These calculated values have been blurred a little, so none is exact.

The migration energy for two-dimensional diffusion in the (0 0 1) plane obtained with approximate DFT-r2SCAN for migration of the silicon interstitial in tungsten diselenide (P63/mmc, no. 194, bulk 2H, doubly positive) is about 1.06 eV.
Within approximate DFT-HSE06, the pairing energy (positive means attraction) for p-type limit, EF = Ev for Be on Al's site next to Y on Al's site in wurtzite AlN (P63mc) (remark: the host may rearrange around Be_Al–Y_Al(+1)) comes to about 0.2 eV.
Here the change in electron barrier height (ΔΦB,n) for silicon contacted by amorphous Ti0.50Si0.50 (wide sample 6) with As in place of Si at site 6 of plane 4 (4 neighboring Si atoms) is given by approximate r2SCAN (VASP, unrelaxed, k points: 3) as about -0.47 eV.
The band offset shift (Al0.25Ga0.75N − GaN) that approximate DFT-r2SCAN assigns to arsenic occupying the nitrogen site at the boundary between the Al0.25Ga0.75N layer and the underlying GaN(0001) (incorporated dose: 0.71x10^14 at/cm2) is -0.1 eV.
The approximate r2SCAN+rVV10 with HSE06 band edges functional places the Ec(LaCuOSe) - Ec(AlAs) for a film of LaCuOSe(102) on AlAs(110) at about 0.41 eV.
With exchange and correlation described by approximate DFT-HSE06, the pairing energy (positive means attraction) for neutral pair from neutral constituents for S_N-Li_Al in wurtzite aluminum nitride is 5.88 eV.
Checked the approximate DFT-HSE06 Ec − ε(−1/−3) for O_i-B_Si in β-silicon nitride (P63/m, no. 176) (remark: the host may rearrange around B_Si–O_i(-3); B_Si–O_i can rearrange into a lower defect) and got 3.09 eV.
Approximate DFT-HSE06 | Na_Zn-N_O in wurtzite zinc(II) oxide (remark: a level of Na_Zn may be missing) | pairing energy (positive means attraction) for neutral pair from neutral constituents | 1.3 eV
With approximate DFT-HSE06, the Ev(Si) - Ev(Si0.75Ge0.25) for the interface of Si on Si0.75Ge0.25(001) (remark: the alloy is an ordered stand-in) is -0.22 eV.
The value we adopt for the approximate DFT-HSE06 pairing energy (positive means attraction) for neutral pair from neutral constituents of Vac_W-Nb_W in tungstenite (tungsten disulphide) (P63/mmc, no. 194) is about 0.5 eV.
